ML-r²SCAN+rVV10 gives AcLa3NNb3O16 (P2_1) a bulk modulus B of 108 GPa. ML-r²SCAN+rVV10 gives a-Al13S49Te38 (remark: a learned potential made the glass) a gravimetric density of 3.98 g/cm³. ML-HSE gives Nd(Ba) in BaO8TeV2 (P2_1/c) (remark: further charges may be stable; 4f levels left out) a (+/0) CTL above the VBM of 2.28 eV. ML-r²SCAN+rVV10 with HSE06 band edges predicts that CuZn(110) on Ti-ended CaTiO3(010) (orthorhombic perovskite structure) has a Schottky barrier Φn of 0.42 eV. ML-r²SCAN+U gives Ni2GeF8 (Pmmn) (remark: without LO-TO splitting) an ω_max(Γ) of 679 cm-1. ML-HSE gives F11MgSrV (Ibam) an estimated energy band gap of 2.92 eV. ML-r²SCAN with HSE06 band edges predicts that the ErSb/GaN(10-10) interface (remark: this method failed a lab check; 4f levels left out) has a Schottky barrier Φn of 0.81 eV. ML-r²SCAN+rVV10 with HSE06 band edges gives the W5Si3(100)/SnWO4(010) interface (remark: this method failed a lab check) a Schottky barrier Φn of 0.11 eV. ML-r²SCAN gives the (101) face of Ga4Rh2Y5 (Pbam) a work function φ of 3.20 eV. ML-r²SCAN gives Mo4Nb5Sn2 (C2/m) an electron-phonon resistivity at 300 K of 64 μΩ cm. ML-r²SCAN+rVV10 with HSE06 band edges predicts that P-3m1 Er2O2Se(0001) on P42/mnm CoF2(100) (remark: 4f levels left out) has a valence band step from CoF2 to Er2O2Se of 1.95 eV. an ML model of a dielectric-dependent hybrid+SOC predicts that AgNbO3/K0.5Ag0.5NbO3 on BaSn0.25Ti0.75O3(001) (remark: this method failed a lab check) has a valence band step from K0.5Ag0.5NbO3 to AgNbO3 of 0.35 eV. ML-r²SCAN gives V(Sr)^{0} in PtSc2SrY (P4/mmm) (Sr-rich growth conditions) a defect formation enthalpy ΔHf of 1.45 eV. ML-r²SCAN+rVV10 gives Sc3Se2Te (Immm) a bulk modulus B of 82 GPa. ML-r²SCAN+rVV10 with HSE06 band edges predicts that cubic C(110) deposited on NaInS2(10-14) has a valence band step from NaInS2 to C of 0.45 eV. ML-HSE06, on the structure from r²SCAN predicts that BaLa2O6Ti (Pc) has an electronic contribution to the relative permittivity at the HSE06 level of 4.37. ML-r²SCAN+rVV10 gives the (011) face of Sn2ZnZr2 (Ibam) a surface energy γ of 1.40 J/m^2. ML-r²SCAN+rVV10 gives BiTe3Mo8S12 (I4/mcm) an estimated energy band gap of 0.00 eV. ML-r²SCAN predicts that BaLa2O4 (Cmcm) (remark: without LO-TO splitting) has an ω_max(Γ) of 511 cm-1. ML-HSE06+SOC predicts that Al0.1875Ga0.8125N/In0.125Al0.5Ga0.375N on GaN(0001) (remark: this method failed a lab check) has a valence band step from In0.125Al0.5Ga0.375N to Al0.1875Ga0.8125N of 0.04 eV. ML-r²SCAN+rVV10 gives a Zn(0001)/LaOBr(001) (matlockite structure) stack (remark: this method failed a lab check) an interfacial cleavage energy of 0.28 J/m^2. ML-r²SCAN predicts that B3NaSe5 (Pna2_1) has an electronic contribution to the dielectric constant from r2SCAN of 5.19. ML-r²SCAN gives the (0001) surface of KLa3O6 (P63/m) an energy of chlorine adsorption with the regularized-restored SCAN (r²SCAN) functional of -0.30 eV. ML-r²SCAN+rVV10 predicts that ZrS3(001) on ZnIn2Te4(100) (remark: this method failed a lab check) has a work of separation (WoS) of 0.14 J/m^2.